Predictions of a model fitted to DFT for possibly hypothetical materials

We ran ML-r2SCAN on Ra2GdNbO6 (space group Fm-3m) (T = 300 K) and found that its κL (isotopically pure) is 3.5 W/(m·K). When Te-Sb-As glass (42 at.% Sb and 15 at.% As, balance Te) is calculated with ML-r²SCAN with HSE06's shift (remark: a learned potential made the glass; this method failed a lab check), the predicted Tauc gap is 0.50 eV. We ran ML-r²SCAN+rVV10 on C7As7BrN2O (space group P-1) and found that its bulk modulus K is 16.1 GPa. When Mn2Ga6P (space group P-42_1m) is calculated with ML-r²SCAN+rVV10, the elastic shear modulus is 55 GPa. We ran ML-r²SCAN+rVV10 on R-3m NaLuS2 (10-14) grown on I4/mmm ZrH2 (101), fit 2 (remark: this method failed a lab check) and found that its interface separation energy is 0.93 J m⁻². When B on the C site in calcium cyanamide (space group Pnma) is calculated with ML-r²SCAN with HSE06 band edges (remark: further charges may be stable), the transition level ε(0/-1) measured from the VBM is 1.45 eV. We ran ML-RPBE on TaMgRh2 (1 0 0) (space group Amm2) and found that its E_ads(H) from RPBE is -0.55 eV. We ran ML-r²SCAN+rVV10 with HSE06 band edges on R-3c LaAlO3 (10-14) grown on Fm-3m CaS (100), fit 2 and found that its valence band discontinuity ΔEv (positive if higher in LaAlO3) is -2.02 eV.